Surrogate-model predictions

Calculations on the Na-Cu pair (Na_i–Cu_i) in bixbyite In2O3 (Ia-3, cubic) with surrogate DFT-HSE06 (remark: shallow levels aren't counted) yield a (+3/+2) thermodynamic transition level above the valence band edge of 1.05 eV. With estimated DFT-r2SCAN, we obtain for interstitial Hf (Hf_i) diffusion in 3C-SiC (q = +2) a migration barrier of 1.96 eV. With ML-DFT-HSE06, we obtain for the N-Sr pair (N_i–Sr_Si) in c-Si (remark: shallow levels aren't counted) a (+1/0) thermodynamic transition level above the valence band edge of 0.5 eV. Calculations on the Fe-B pair (Fe_Zr–B_Zr) in ordered Hf0.5Zr0.5O2 (Pc, monoclinic) (ordered mixed crystal) with ML-DFT-HSE06 yield a binding energy Eb (positive if bound) for EF at the CBM of -0.43 eV.